# Machine-learning estimates

crystal & symmetry & theory & absorptive part of the interband relative permittivity at 1 eV \\
\hline
NbPdCuAl & P4mm & ML-DFT-r2SCAN & 32.7 \\
Mo$_{5}$Mn$_{5}$Si$_{6}$ & Amm2 & ML-DFT-r2SCAN & 40.4 \\
Ag$_{3}$S$_{2}$ & Cm & ML-DFT-r2SCAN & 6.9 \\
Ti$_{4}$Re$_{2}$C$_{5}$ & C2/m & ML-DFT-r2SCAN & 31.3 \\
ZrV2Zn2Ga2 & P2/m & ML-DFT-r2SCAN & 31.0 \\
LaPtGeO & P4/nmm & ML-DFT-r2SCAN & 4.18 \\
Ba$_{6}$NiRh$_{2}$Pd & R3 & ML-DFT-r2SCAN & 20.8 \\
W5Cu & P4/mmm & ML-DFT-r2SCAN & 42.4 \\
Mg$_{2}$Pt$_{2}$Si & P-31m & ML-DFT-r2SCAN & 15.4 \\
ZnPt3Cu & C2/c & ML-DFT-r2SCAN & 42.2 \\
Ir$_{2}$Sn$_{2}$HoY$_{2}$Sr$_{2}$ & P4/mmm, No. 123 & ML-DFT-r2SCAN & 18.7 \\
Mg$_{2}$Rh$_{4}$InP & P4/mmm & ML-DFT-r2SCAN & 25.0 \\